# Values estimated by a neural network for possibly hypothetical materials (not calculations)

GaTa3N6 (space group I41/amd) / ML-r2SCAN / vibrational free energy at 600 K: -42 meV per atom
Sr4CrWO8 (space group C2/m) / ML-r2SCAN+U / vibrational free energy at 600 K: -76 meV per atom
Ba2YAlO5 (space group Cmc21) / ML-r2SCAN+rVV10 / vibrational free energy at 600 K: -80 meV per atom
NaCu3F7 (space group P-1) / ML-r2SCAN / vibrational free energy at 600 K: -100 meV per atom
CsVO(PO4) (space group P212121) / ML-r2SCAN+U / vibrational free energy at 600 K: -48 meV per atom
AlCu17As2P7 (space group P3m1) / ML-r2SCAN / vibrational free energy at 600 K: -153 meV per atom
Li4FeH6 (space group R-3c) / ML-r2SCAN / vibrational free energy at 600 K: 69 meV per atom
Cu2MnSiO5 (space group C2/m) / ML-r2SCAN+U / vibrational free energy at 600 K: -40 meV per atom
ScNb3S6 (space group P6322) / ML-r2SCAN / vibrational free energy at 600 K: -79 meV per atom
Mg3Cu2Rh5F30 (space group P-1) / ML-r2SCAN / vibrational free energy at 600 K: -72 meV per atom
LaIrGa4 (space group Cmcm) / ML-r2SCAN / vibrational free energy at 600 K: -192 meV per atom
Li4SnS4 (space group Pnma) / ML-r2SCAN / vibrational free energy at 600 K: -107 meV per atom
BaRh2As2 (space group P4/mmm) / ML-r2SCAN / vibrational free energy at 600 K: -183 meV per atom
NH4Zn2(BO3)F2 (space group R3) / ML-r2SCAN+rVV10 / vibrational free energy at 600 K: 63 meV per atom
NaZnAs (space group P63/mmc) / ML-r2SCAN+rVV10 / vibrational free energy at 600 K: -178 meV per atom
CaMgCo2BiF12 (space group P-1) / ML-r2SCAN+U / vibrational free energy at 600 K: -100 meV per atom